Machine-learning estimates, not calculations

compound & symmetry & system & method & result \\
\hline
4H-SiC & - & one Ni atom in an interstitial position immediately neighbouring Sc occupying one C site & ML-HSE06 & binding energy (positive if they attract) (Sc_C(+1) + Ni_i(+1) → Sc_C–Ni_i(+2)) 0.99 eV \\
monoclinic HfO2 & P21/c & P on Hf's site next to interstitial N & ML-estimated HSE06 & pair binding energy (P_Hf(+1) + N_i(-3) → P_Hf–N_i(-2)) 2.54 eV \\